Values estimated by a neural network for known or invented materials:

- cubic V3Sb (110) with a hexagonal Mg (0001) overlayer: ML-r2SCAN+rVV10 (remark: this method failed a lab check) work of separation W_sep 2.78 J m-2
- Imma BaAg2(011) on Pm-3m TmMg(110): ML-r2SCAN+rVV10 (remark: this method failed a lab check) work of separation W_sep 1.38 J m-2
- F-43m InAs(110) on Pnma LaYO3(001): ML-r2SCAN+rVV10 (remark: this method failed a lab check) work of separation W_sep 1.33 J m-2
- InSe (0001) [P-6m2] with a trigonal SrMg2Bi2 (10-11) overlayer: ML-r2SCAN+rVV10 (remark: this method failed a lab check) work of separation W_sep 0.31 J m-2
- Fm-3m CaSe(100) on R-3c AlF3(0001): ML-r2SCAN+rVV10 (remark: this method failed a lab check) work of separation W_sep 0.80 J m-2
- I4/mcm Ta2Ni(101) on Fm-3m CsF(100): ML-r2SCAN+rVV10 (remark: this method failed a lab check) work of separation W_sep 0.96 J m-2
- β-In2S3 (001) with an orthorhombic NbB (010) overlayer: ML-r2SCAN+rVV10 (remark: this method failed a lab check) work of separation W_sep 2.85 J m-2
- cubic ZrO2 (110) with a cubic LuS (100) overlayer: ML-r2SCAN+rVV10 (remark: this method failed a lab check) work of separation W_sep 1.57 J m-2
- cubic Mg2Ge (111) with a rhombohedral KYS2 (0001) overlayer: ML-r2SCAN+rVV10 (remark: this method failed a lab check) work of separation W_sep 0.42 J m-2
- InAsS4 (100) [I-4] with an orthorhombic SrSn (010) overlayer: ML-r2SCAN+rVV10 (remark: this method failed a lab check) work of separation W_sep 1.12 J m-2
- hexagonal CaIn2P2 (0001) with an orthorhombic Sr2Ge (100) overlayer: ML-r2SCAN+rVV10 (remark: this method failed a lab check) work of separation W_sep 1.51 J m-2
- rhombohedral RbLaSe2 (10-14) with a hexagonal Mg (0001) overlayer: ML-r2SCAN+rVV10 (remark: this method failed a lab check) work of separation W_sep 0.46 J m-2
- rhombohedral RbHoO2 (0001) with a TaN (10-11) [P-62m] overlayer: ML-r2SCAN+rVV10 (remark: this method failed a lab check) work of separation W_sep 0.42 J m-2
- R-3m BaTiF6(01-12) on Pbam Ca2SnO4(010): ML-r2SCAN+rVV10 (remark: this method failed a lab check) work of separation W_sep 1.01 J m-2
- tetragonal PbTiO3 (100) with a rhombohedral Fe2O3 (0001) overlayer: ML-r2SCAN+rVV10 (remark: this method failed a lab check) work of separation W_sep 2.21 J m-2
- cubic TiPtGe (110) with a hexagonal Si3N4 (10-10) overlayer, lattice match 2: ML-r2SCAN+rVV10 (remark: this method failed a lab check) work of separation W_sep 2.78 J m-2
- fcc Al (100) with a cubic YP (100) overlayer: ML-r2SCAN+rVV10 (remark: this method failed a lab check) work of separation W_sep 1.21 J m-2
- Pm-3m Pd3Sn(100) on Pnma Sb2S3(100): ML-r2SCAN+rVV10 (remark: this method failed a lab check) work of separation W_sep 1.69 J m-2
- cubic TaN (100) with a tetragonal InGaSb2 (112) [zincblende (110)] overlayer: ML-r2SCAN+rVV10 (remark: this method failed a lab check) work of separation W_sep 1.13 J m-2
- scheelite-type HfGeO4 (112) with a cubic NbC (100) overlayer: ML-r2SCAN+rVV10 (remark: this method failed a lab check) work of separation W_sep 1.85 J m-2
- ferroelectric orthorhombic ZrO2 (110) with a cubic BaTe (100) overlayer: ML-r2SCAN+rVV10 (remark: this method failed a lab check) work of separation W_sep 0.82 J m-2
- cubic LaP (100) with a trigonal MgCl2 (0001) overlayer: ML-r2SCAN+rVV10 (remark: this method failed a lab check) work of separation W_sep 0.23 J m-2
- P-3m1 PtSe2(0001) on P42/mnm MgF2(110): ML-r2SCAN+rVV10 (remark: this method failed a lab check) work of separation W_sep 0.26 J m-2
- tetragonal TeO2 (110) with an orthorhombic SrSnO3 (101) overlayer: ML-r2SCAN+rVV10 (remark: this method failed a lab check) work of separation W_sep 1.35 J m-2
- defect chalcopyrite ZnIn2Te4 (001) with a fcc Pd (100) overlayer, lattice match 2: ML-r2SCAN+rVV10 (remark: this method failed a lab check) work of separation W_sep 2.27 J m-2
- cubic BaS (100) with a MAX-phase Ti2AlN (0001) overlayer, lattice match 2: ML-r2SCAN+rVV10 (remark: this method failed a lab check) work of separation W_sep 1.30 J m-2
- rhombohedral Bi2Te2Se (0001) with a cubic LuMg (100) overlayer: ML-r2SCAN+rVV10 (remark: this method failed a lab check) work of separation W_sep 2.42 J m-2
- tetragonal Sr4As2O (001) with a delafossite PtCoO2 (11-20) overlayer: ML-r2SCAN+rVV10 (remark: this method failed a lab check) work of separation W_sep 1.79 J m-2
- monoclinic BiS2 (10-1) with a tetragonal LaOBr (001) overlayer: ML-r2SCAN+rVV10 (remark: this method failed a lab check) work of separation W_sep 0.30 J m-2
- F-43m CuI(110) on P2/c NiWO4(120): ML-r2SCAN+rVV10 (remark: this method failed a lab check) work of separation W_sep 0.31 J m-2
- c-BN (110) with a tetragonal CdSnAs2 (101) overlayer: ML-r2SCAN+rVV10 (remark: this method failed a lab check) work of separation W_sep 0.36 J m-2
- cubic GaN (110) with a rhombohedral Bi (0001) overlayer: ML-r2SCAN+rVV10 (remark: this method failed a lab check) work of separation W_sep 0.65 J m-2